rhombohedral Sc2Cr3O12 (R-3) by ML-r2SCAN+U+rVV10 => E(lowest non-FM order) − E(FM) -2 meV per magnetic atom